Ca(001) on SrF2(111) (fluorite structure) by ML-r2SCAN+rVV10 (remark: this method failed a lab check) → W$_{sep}$ 0.45 J/m2
TaC(001)–Au(111) interface by ML-r2SCAN+rVV10 (remark: this method failed a lab check) → W$_{sep}$ 1.90 J/m2
B$_{2}$O$_{3}$(01−11)–Ir(001) interface by ML-r2SCAN+rVV10 (remark: this method failed a lab check) → W$_{sep}$ 0.50 J/m2
Sb(0001) on MgCO3(10−14) (calcite structure) by ML-r2SCAN+rVV10 (remark: this method failed a lab check) → W$_{sep}$ 0.24 J/m2
TaC(001)–Cr(110) interface by ML-r2SCAN+rVV10 (remark: this method failed a lab check) → W$_{sep}$ 3.22 J/m2
ZnF$_{2}$(110)–Tl(0001) interface by ML-r2SCAN+rVV10 (remark: this method failed a lab check) → W$_{sep}$ 0.50 J/m2
Ti(0001) on KTaO3(110) (cubic perovskite structure) by ML-r2SCAN+rVV10 (remark: this method failed a lab check) → W$_{sep}$ 2.58 J/m2
polar orthorhombic hafnia-type HfO$_{2}$(100)–Re(0001) interface by ML-r2SCAN+rVV10 (remark: this method failed a lab check) → W$_{sep}$ 1.76 J/m2
Nb$_{2}$O$_{5}$(110)–Ag(111) interface by ML-r2SCAN+rVV10 (remark: this method failed a lab check) → W$_{sep}$ 0.74 J/m2
NiAl(110) on Zr-ended Zr2SnC(0001) (211 MAX structure) by ML-r2SCAN+rVV10 (remark: this method failed a lab check) → W$_{sep}$ 3.85 J/m2
Si-terminated Ti$_{3}$SiC$_{2}$(0001)–Ir(111) interface by ML-r2SCAN+rVV10 (remark: this method failed a lab check) → W$_{sep}$ 4.67 J/m2
TaN-terminated Ta$_{2}$N(11−21)–In(101) interface by ML-r2SCAN+rVV10 (remark: this method failed a lab check) → W$_{sep}$ 2.30 J/m2
La(001) on Al-ended LiAlO2(101) (γ-LiAlO2 structure) by ML-r2SCAN+rVV10 (remark: this method failed a lab check) → W$_{sep}$ 2.06 J/m2
Pt$_{2}$Si(100)–Al(111) interface by ML-r2SCAN+rVV10 (remark: this method failed a lab check) → W$_{sep}$ 3.01 J/m2
V(110) on B-ended VB2(0001) (aluminium diboride structure) by ML-r2SCAN+rVV10 (remark: this method failed a lab check) → W$_{sep}$ 6.27 J/m2
Li$_{2}$CO$_{3}$(001)–Zr(0001) interface by ML-r2SCAN+rVV10 (remark: this method failed a lab check) → W$_{sep}$ 0.87 J/m2
MgWO$_{4}$(010)–Tl(0001) interface by ML-r2SCAN+rVV10 (remark: this method failed a lab check) → W$_{sep}$ 0.40 J/m2
Sc(0001) on YF3(111) (β-YF3 structure) by ML-r2SCAN+rVV10 (remark: this method failed a lab check) → W$_{sep}$ 1.27 J/m2
CoSi(001)–Ag(001) interface by ML-r2SCAN+rVV10 (remark: this method failed a lab check) → W$_{sep}$ 2.22 J/m2
TaB(111)–Au(111) interface by ML-r2SCAN+rVV10 (remark: this method failed a lab check) → W$_{sep}$ 3.01 J/m2
CuZn(110) on TiO2-ended BaTiO3(001) (cubic perovskite structure) by ML-r2SCAN+rVV10 (remark: this method failed a lab check) → W$_{sep}$ 1.09 J/m2
CaZrO$_{3}$(001)–Mg(0001) interface by ML-r2SCAN+rVV10 (remark: this method failed a lab check) → W$_{sep}$ 0.95 J/m2
VN(110)–Re(0001) interface by ML-r2SCAN+rVV10 (remark: this method failed a lab check) → W$_{sep}$ 4.35 J/m2
Pb(001) on YF3(010) (β-YF3 structure) by ML-r2SCAN+rVV10 (remark: this method failed a lab check) → W$_{sep}$ 0.25 J/m2